README: all listed values are machine-learned estimates of what the stated method would give and should not be cited as calculations or measurements. Some random noise has been added.

In the ML-estimated HSE06 description of the chromium-vacancy pair (Cr_Be–Vac_Be) in wurtzite BeO (P6₃mc, hexagonal), the pairing energy (positive if bound) for neutral pair from neutral constituents is 8.18 eV.
Note on a substitutional S impurity at the O site neighboring a substitutional Sb impurity at the O site (S_O–Sb_O) in bromellite (BeO): binding energy (positive if they attract) (between neutral defects) with ML-estimated HSE06 is 0.6 eV.
Question: For interstitial C next to interstitial Zr in zinc-blende ZnSe (F-43m), what is the E$_{b}$ (neutral pair from neutral constituents, > 0 is attractive) in ML-estimated HSE06? Answer: 4.1 eV.
System: a complex of antimony at the oxygen position and chromium at the germanium position in α-quartz GeO2; functional: ML-estimated HSE06; binding energy of the complex (> 0 is attractive) for neutral defects: 0.9 eV.
The ML-estimated HSE06 result for the pairing energy for neutral defects (positive = bound) of the P–Zn complex (P_Hf–Znᵢ) in hafnium silicate (I4₁/amd) is 4.1 eV.
Estimated binding energy Eb (neutral defects, positive if bound) for C on As's site next to interstitial Ta in cubic BAs (F-43m) (ML-estimated HSE06): 1.9 eV.
The ML-estimated HSE06 number for the pair binding energy of an extra Sc atom on the monolayer in the first coordination shell of the Ga_Mo substitutional defect in MoSe2 monolayer (remark: all defects neutral) is about 3.60 eV.
